Surrogate-model predictions for known or invented materials (not simulated directly):

When Te-doped Rh at 600 K is calculated with ML-r2SCAN, the segregation free energy at grain boundaries (ΔF_seg) is -0.92 eV.